ML estimates for materials that may not exist (not first-principles results)

| compound | functional | remark | valence band lineup (film measured from the substrate) [eV] |
|---|---|---|---|
| RbO(011) covered by CaS(100) | ML-r²SCAN+rVV10 with HSE06 band edges | - | -2.2 |
| Li3NbO4(100) covered by La2Zr2O7(110) | ML-r²SCAN+rVV10 with HSE06 band edges | - | 0.3 |
| InAs(110) covered by PbSe(110), lattice match 2 | ML-r²SCAN+rVV10 with HSE06 band edges | - | 0.1 |
| F-43m TiCoSb(100) on Fd-3m Si(100), fit 3 | ML-r²SCAN+rVV10 with HSE06 band edges | - | -0.4 |
| AgCuS(110) covered by NaErS2(10-14), lattice match 2 | ML-r²SCAN+rVV10 with HSE06 band edges | 4f levels left out | -1.6 |
| C2/m In2Si2O7(110) on I-42m Cu2ZnSiTe4(001) | ML-r²SCAN+rVV10 with HSE06 band edges | - | -3.8 |
| GaP(110) covered by PbS(100) | ML-r²SCAN+rVV10 with HSE06 band edges | - | 0.4 |
| GaAs(110) covered by K3Sb(0001), lattice match 2 | ML-r²SCAN+rVV10 with HSE06 band edges | - | 1.0 |
| CaO(100) covered by Ba2In2O5(100), lattice match 2 | ML-r²SCAN+rVV10 with HSE06 band edges | - | 1.6 |
| AlWO4(20-1) covered by SiO2(100) (P41212) | ML-r²SCAN+rVV10 with HSE06 band edges | - | -2.0 |
| KF(100) covered by KHgF3(110) | ML-r²SCAN+rVV10 with HSE06 band edges | - | 2.1 |
| LaBO3(100) covered by AgGaSe2(101) | ML-r²SCAN+rVV10 with HSE06 band edges | - | 2.5 |
| Pmc21 AlInN2(100) [wurtzite (11-20)] on Pna21 ZnSiN2(010) | ML-r²SCAN+rVV10 with HSE06 band edges | - | 0.4 |
| Cu2HgGeS4(001) covered by CdCN2(01-12) | ML-r²SCAN+rVV10 with HSE06 band edges | - | -0.7 |
| AlInP2(100) [zincblende (110)] covered by HgCdTe2(100) [zincblende (110)] | ML-r²SCAN+rVV10 with HSE06 band edges | - | 0.5 |
| F-43m AlP(100) on Pnnm FeSe2(010), fit 2 | ML-r²SCAN+rVV10 with HSE06 band edges | - | -0.9 |